- KCo2Hg3Se5 (No. 43): ML-HSE06 estimated energy gap 1.44 eV
- Ti5NbC6 (No. 12), neutral Vac_{Ti}, Ti-rich: ML-r²SCAN E_form 7.24 eV
- TaC(100) contact to ML GaTe: ML-r2SCAN+rVV10 with HSE06 band edges (remark: this method failed a lab check) electron injection barrier 0.29 eV
- rhombohedral Ba2PCl(10-14)/cubic C(110) interface, lattice match 2: ML-r2SCAN+rVV10 (remark: this method failed a lab check) ideal work of separation (W_sep) 1.43 J/m2
- Na4Al2Si3WO14 (No. 123): ML-r²SCAN high-frequency relative permittivity 2.77
- Ba2EuSc3MoO7 (No. 2): ML-r²SCAN estimated energy gap 0.00 eV
- TiH2 contact to BAs(110): ML-r²SCAN interfacial energy σ 1.10 J/m2
- K3NaP2O7 (No. 20), (5 1 0) surface, from the bulk band edges: ML-HSE06 valence band maximum below the vacuum level 6.28 eV
- ZrO2-TiO2-Al2O3 glass (molar ratio 46.2:44:9.9): ML-r²SCAN (remark: a learned potential made the glass) zero-frequency dielectric constant 22.5
- ZrO2(−111) (baddeleyite type) covered by Cu3Au(111): ML-r2SCAN+rVV10 (remark: this method failed a lab check) separation work 0.92 J/m2
- CsYbI3 (No. 62): ML-r2SCAN+rVV10 electron effective mass m* 0.51 m₀
- Sr0.5Pb0.5HfO3/Ba0.5Ca0.5Sn0.75Ti0.25O3 interface, pseudomorphic on SrHf0.75Ti0.25O3(001): an ML model of a dielectric-dependent hybrid + spin-orbit coupling (remark: this method failed a lab check) conduction band offset (second layer relative to the first layer) -0.57 eV
- AlGaSb (Al fraction 0.25)/AlAsSb (Sb fraction 0.9375) interface, pseudomorphic on GaSb(001): ML-HSE06 + spin-orbit coupling (remark: this method failed a lab check) conduction band offset (second layer relative to the first layer) 0.24 eV
- Th4B2C5 (No. 12): ML-r²SCAN estimated energy gap 0.00 eV
- Sc2Co2AgZn5 (No. 127): ML-r²SCAN estimated energy gap 0.00 eV
- Mg2In3TiS8 (No. 166), S_{Mg}: ML-HSE06 (remark: further charges may be stable) transition level ε(0/-) measured from the VBM 1.20 eV
- amorphous Y56Al30Ti14 oxide: ML-r2SCAN+rVV10 (remark: a learned potential made the glass) energy of formation from the elements -3.62 eV per atom
- Zn0.0625Cd0.75Mg0.1875S/GaAsSb (Sb fraction 0.0625) interface, pseudomorphic on GaAs(001): ML-HSE06 + spin-orbit coupling (remark: this method failed a lab check) valence band offset (first layer relative to the second layer) -1.66 eV
- La3Pd12Ga (No. 123): ML-r²SCAN estimated energy gap 0.00 eV
- hexagonal AlN(11-20) covered by monoclinic Nb2Se3(10-1): ML-r2SCAN+rVV10 with HSE06 band edges (remark: this method failed a lab check) electron injection barrier 3.60 eV
- Mg4Cd2AgSnPS9 (No. 2): ML-HSE06+D3 estimated energy gap 1.86 eV
- BaV(AsO4)2 (C2/m): ML-r2SCAN+U K_0 62 GPa
- CaCuSb2 (No. 129): ML-r²SCAN ω_p 4.91 eV
- Ba3Mn2O6 (R-3c), Mn and Ba on each other's sites, charge: 0: ML-r2SCAN+U ΔE for site exchange of a nearby atom pair 3.91 eV
- HfNb on an a-ZrO2 substrate: ML-r²SCAN (remark: a learned potential made the glass; this method failed a lab check) effective work function 3.77 eV
- a-Hf0.63Si0.37O1.286N0.476: ML-r2SCAN+rVV10 (remark: a learned potential made the glass) density (d) 7.24 g/cm³
- ordered Mg0.5Zn0.5SnAs2 (No. 82), C_{Sn}: an ML model of the study of a defect (r2SCAN+rVV10, against HSE06's band edges) (remark: further charges may be stable) defect formation energy for a midgap Fermi level, minimized over the allowed atomic chemical potentials 2.71 eV
- Y2O(TeO3)2 (P42/ncm), O migration by the vacancy mechanism, charge: 2, path: the easiest: ML-HSE06 on a learned potential's paths activation barrier for hopping 0.51 eV
- La3HoLu2Hf6O21 (No. 2): ML-r²SCAN modulus of elasticity in shear 83 GPa
- Cs3InS3 (No. 12), In_{S}: ML-r2SCAN with HSE06 band edges (remark: further charges may be stable) transition level ε(0/-) measured from the VBM 2.54 eV
- TiSeO4 (No. 14): ML-r²SCAN high-frequency relative permittivity 4.77
- a-Sb34Te10S56 (at.%): ML-r2SCAN+rVV10 (remark: a learned potential made the glass) energy of formation from the elements -0.14 eV per atom